Estimated by a model fitted to DFT

| Compound | System | Method | Result |
|---|---|---|---|
| anatase (TiO2) | nearest-neighbor Mg_Ti–Sb_Ti pair | ML-hybrid DFT (HSE06) | complex binding energy ((Mg_Ti-Sb_Ti)[+1] from Mg_Ti[0] + Sb_Ti[+1], positive if bound) 0.18 eV |
| m-ZrO2 | nearest-neighbor Ge_Zr–Fe_i pair | ML-estimated hybrid DFT (HSE06) | complex binding energy ((Ge_Zr-Fe_i)[-1] from Ge_Zr[-2] + Fe_i[+1], positive if bound) 1.11 eV |